Machine-learning estimates, not calculations

o-HfO2 (space group No. 29), nitrogen-on-oxygen substitution complexed with a hafnium vacancy defect; estimated HSE06 (remark: shallow levels aren't counted); charge-state transition level (5-/3-) referenced to the VBM: 3.08 eV
2H-MoS2 (space group No. 194), chlorine-on-sulfur substitution complexed with a phosphorus-on-molybdenum substitution; ML-predicted HSE06; pair binding energy (positive if bound) for Fermi level at the conduction band minimum: 0.45 eV
m-ZrO2, copper-on-zirconium substitution complexed with an oxygen vacancy defect; ML-HSE06; pair binding energy (positive if bound) for (Cu_Zr–Vac_O)⁻ from Cu_Zr³⁻ + Vac_O²⁺: 2.55 eV
C (space group No. 227), substitutional fluorine complexed with substitutional platinum; surrogate HSE06; pair binding energy (positive if bound) for (F_C–Pt_C)²⁺ from F_C⁺ + Pt_C⁺: 3.93 eV
α-Al2O3, tin-on-aluminum substitution complexed with a zirconium-on-aluminum substitution; ML-estimated HSE06; pair binding energy (positive if bound) for neutral defects: 2.07 eV
wurtzite AlN, lithium-on-aluminum substitution complexed with a manganese-on-aluminum substitution; ML-HSE06; pair binding energy (positive if bound) for Fermi level at the valence band maximum: -0.01 eV
wurtzite GaN (space group No. 186), antimony-on-gallium substitution complexed with an yttrium-on-gallium substitution; estimated HSE06 (remark: shallow levels aren't counted); charge-state transition level (+/2+) referenced to the VBM: 3.19 eV
SiGe (space group F-43m), vanadium migration by the interstitial mechanism, ordered zinc-blende, charge +1; surrogate r²SCAN; migration barrier: 0.99 eV
cubic GaAs, fluorine interstitial complexed with the fluorine interstitial; estimated HSE06; pair binding energy (positive if bound) for (F_i–F_i)⁰ from F_i⁻ + F_i⁺: 1.01 eV
WC-type TaN, aluminum–vacancy pair moving on the nitrogen sublattice; ML-r²SCAN; migration barrier: 5.18 eV
GeO2 (space group P42/mnm), Be migration by the vacancy mechanism, rutile, on Ge's site, paired with a vacancy of Ge, charge -6; ML-estimated r²SCAN; migration barrier: 2.2 eV
β-Ga2O3, molybdenum-on-gallium substitution complexed with a molybdenum-on-gallium substitution; estimated HSE06 (remark: shallow levels aren't counted); charge-state transition level (3+/4+) referenced to the VBM: 1.51 eV
3C-SiC, chlorine–vacancy pair moving on the carbon sublattice, charge state +3; ML-predicted HSE06; migration barrier: 5.11 eV
diamond-cubic Ge (space group No. 227), substitutional sulfur complexed with the chromium interstitial; ML-estimated HSE06 (remark: shallow levels aren't counted); charge-state transition level (+/2+) referenced to the VBM: 0.13 eV
wurtzite ZnO, migration of the aluminum interstitial, charge state +1; ML-predicted HSE06; migration barrier: 1.1 eV
beta-Si3N4 (space group No. 176), sodium-on-silicon substitution complexed with a zirconium-on-silicon substitution; ML-predicted HSE06 (remark: shallow levels aren't counted); charge-state transition level (0/+) referenced to the VBM: 0.46 eV
zinc-blende ZnSe, phosphorus-on-selenium substitution complexed with a selenium vacancy defect; estimated HSE06 (remark: shallow levels aren't counted); charge-state transition level (-/+) referenced to the VBM: 1.69 eV
ordered Hf0.5Zr0.5O2 (space group No. 7), lithium-on-zirconium substitution complexed with a strontium-on-hafnium substitution, ordered alloy; ML-HSE06; pair binding energy (positive if bound) for neutral defects: 1.65 eV
rutile (TiO2), strontium-on-titanium substitution complexed with the fluorine interstitial; estimated HSE06; pair binding energy (positive if bound) for (Sr_Ti–F_i)⁻ from Sr_Ti⁰ + F_i⁻: 1.07 eV
bixbyite In2O3, migration of the tin interstitial, charge state 0; surrogate r²SCAN; migration barrier: 1.3 eV
rutile SnO2, silicon-on-tin substitution complexed with the manganese interstitial; estimated HSE06 (remark: shallow levels aren't counted); charge-state transition level (+/2+) referenced to the VBM: 2.12 eV
InP (space group F-43m), vanadium migration by the interstitial mechanism, zinc-blende, charge +1; surrogate r²SCAN; migration barrier: 1.01 eV
BeO (space group P63mc), Cl migration by the vacancy mechanism, wurtzite, on O's site, paired with a vacancy of O, charge -1; ML-estimated r²SCAN; migration barrier: 5.65 eV
rock-salt ZrN, boron–vacancy pair moving on the nitrogen sublattice; ML-r²SCAN; migration barrier: 4.02 eV
2H-WSe2 (space group No. 194), rhenium-on-tungsten substitution complexed with a tantalum-on-tungsten substitution; surrogate HSE06; pair binding energy (positive if bound) for (Re_W–Ta_W)⁰ from Re_W⁺ + Ta_W⁻: 0.37 eV
sphalerite-type CdTe, bromine-on-tellurium substitution complexed with a tellurium vacancy defect; ML-estimated HSE06; pair binding energy (positive if bound) for Fermi level at the valence band maximum: -0.38 eV
rhombohedral perovskite LaAlO3, calcium-on-lanthanum substitution complexed with a nitrogen-on-oxygen substitution; ML-predicted HSE06; pair binding energy (positive if bound) for (Ca_La–N_O)⁴⁺ from Ca_La⁰ + N_O⁴⁺: 1.05 eV
InGaZnO4 (space group No. 10), aluminum-on-gallium substitution complexed with a lanthanum-on-gallium substitution, ordered alloy; ML-estimated HSE06; pair binding energy (positive if bound) for (Al_Ga–La_Ga)²⁺ from Al_Ga⁰ + La_Ga²⁺: 0.11 eV
quartz (SiO2) (space group No. 154), iron-on-silicon substitution complexed with the hydrogen interstitial; ML-HSE06; pair binding energy (positive if bound) for (Fe_Si–H_i)²⁻ from Fe_Si⁻ + H_i⁻: -0.78 eV
diamond cubic Si, substitutional silver complexed with substitutional carbon; surrogate HSE06; pair binding energy (positive if bound) for neutral defects: 0.77 eV
ceria (CeO2) (space group Fm-3m), interstitial C next to interstitial Li; ML-HSE06 (remark: shallow levels aren't counted); charge-state transition level (3+/5+) referenced to the VBM: 2.22 eV
zinc-blende AlAs, migration of the carbon interstitial, charge state -1; ML-HSE06; migration barrier: 1.1 eV